Crystal, Space group, Functional, "ε″ (interband, 2 eV)"
Au2Ca4Pd, R-3m, ML-r2SCAN meta-GGA, 8.4
HfTi, Pm-3m, ML-r2SCAN meta-GGA, 14.5
AlIn2Rh4Zr, P4/mmm, ML-r2SCAN meta-GGA, 17.6
Ag13As2Au3SSr, I4/mmm, ML-r2SCAN meta-GGA, 14.0
Hf2GaSiRh4, Fm-3m, ML-r2SCAN meta-GGA, 11.8
Ag6Al2La, P63/mcm, ML-r2SCAN meta-GGA, 12.4
Ga4Ag2O, I4/mmm, ML-r2SCAN meta-GGA, 24.5
AlBaZn2, Cmcm, ML-r2SCAN meta-GGA, 19.3
Rh2IrNi, I4/mmm, ML-r2SCAN meta-GGA, 36.8
Ga2Ta2W3Zn, P-4m2, ML-r2SCAN meta-GGA, 25.6
Ag7Ba2In, P-4m2, ML-r2SCAN meta-GGA, 10.9
IrMg4Pt2Si2, P2/c, ML-r2SCAN meta-GGA, 15.7